# A fitted model's guesses (not simulated directly)

formula  symmetry  theory  spectral width of the hyperbolic regime [eV]
TiP2  C2/m  ML-r2SCAN  0.00
Ir8Ge2Si  C2/m  ML-r2SCAN  0.00
BaMg2Hg4  R-3m  ML-r2SCAN  0.00
La2ZnIn2  C2/m  ML-r2SCAN  0.00
Sr2Ca20In6Au7  P42/mnm  ML-r2SCAN  0.00
Sc20V6Ni9Au5  Cmme  ML-r2SCAN  0.00
Ni2Pd5Sb  I4/mmm  ML-r2SCAN  0.00
PrAlPd2Ga  I-4m2  ML-r2SCAN  0.00
LuTaNiRu4Rh3  I-4  ML-r2SCAN  0.00
Hf2ZrN  Cmmm  ML-r2SCAN  0.00
Sc2PtAuIn4  Amm2  ML-r2SCAN  0.00
Sr7MgAl2Zn4Au2  Pmma  ML-r2SCAN  0.00
CaLa5Au6  Cmmm  ML-r2SCAN  0.00
Ti5NbO6  C2/m  ML-r2SCAN  0.00
SrIrPdSn2  P4/nmm  ML-r2SCAN  0.00
SrGeGa2Si  Imm2  ML-r2SCAN  0.27